Surrogate-model predictions for possibly hypothetical materials (not first-principles results)

the Ti(0001)/1L-MoS$_{2}$ junction was studied in ML-r2SCAN+rVV10 with HSE06 band edges (remark: this method failed a lab check), where its n-type Schottky barrier height equals 0.9 eV.
the PdBi$_{2}$/1L-SnS$_{2}$ junction was studied in ML-r2SCAN+rVV10 with HSE06 band edges (remark: this method failed a lab check), where its n-type Schottky barrier height equals 0.2 eV.
the Ta(110)/1L-GaSe junction was studied in ML-r2SCAN+rVV10 with HSE06 band edges (remark: this method failed a lab check), where its n-type Schottky barrier height equals 1.6 eV.
the NiAl(110)/1L-WSSe (S side down) junction was studied in ML-r2SCAN+rVV10 with HSE06 band edges (remark: this method failed a lab check), where its n-type Schottky barrier height equals 0.6 eV.
monolayer MoTe2 on NiSi2(110) was studied in ML-r2SCAN+rVV10 with HSE06 band edges (remark: this method failed a lab check), where its n-type Schottky barrier height equals 0.8 eV.
Within ML-r2SCAN+rVV10 with HSE06 band edges, monolayer GeSe on ZrSiSe (remark: this method failed a lab check) is found to have an n-type Schottky barrier height of 1.5 eV.
the Zr(0001)/1L-BiOBr junction was studied in ML-r2SCAN+rVV10 with HSE06 band edges (remark: this method failed a lab check), where its n-type Schottky barrier height equals -0.6 eV.
Within ML-r2SCAN+rVV10 with HSE06 band edges, the HfSiS/1L-WSSe (S side down) junction (remark: this method failed a lab check) is found to have an n-type Schottky barrier height of 0.8 eV.
the VN(100)/1L-WSSe (S side down) junction was studied in ML-r2SCAN+rVV10 with HSE06 band edges (remark: this method failed a lab check), where its n-type Schottky barrier height equals 0.2 eV.
Within ML-r2SCAN+rVV10 with HSE06 band edges, the Hf(10$\bar{1}$0)/1L-SnSe$_{2}$ junction (remark: this method failed a lab check) is found to have an n-type Schottky barrier height of 0.3 eV.
Within ML-r2SCAN+rVV10 with HSE06 band edges, the Pt(111)/1L-GeSe junction (remark: this method failed a lab check) is found to have an n-type Schottky barrier height of 1.0 eV.
monolayer h-BN on Pd(111) was studied in ML-r2SCAN+rVV10 with HSE06 band edges (remark: this method failed a lab check), where its n-type Schottky barrier height equals 3.3 eV.
the AuAl$_{2}$(111)/1L-GaTe junction was studied in ML-r2SCAN+rVV10 with HSE06 band edges (remark: this method failed a lab check), where its n-type Schottky barrier height equals 0.6 eV.
Within ML-r2SCAN+rVV10 with HSE06 band edges, the Rh(110)/1L-PdSe$_{2}$ junction (remark: this method failed a lab check) is found to have an n-type Schottky barrier height of 1.0 eV.
Within ML-r2SCAN+rVV10 with HSE06 band edges, the Cu(111)/1L-α-In$_{2}$Se$_{3}$ (octahedral In down) junction (remark: this method failed a lab check) is found to have an n-type Schottky barrier height of -0.5 eV.
monolayer HfS2 on Rh(110) was studied in ML-r2SCAN+rVV10 with HSE06 band edges (remark: this method failed a lab check), where its n-type Schottky barrier height equals 0.6 eV.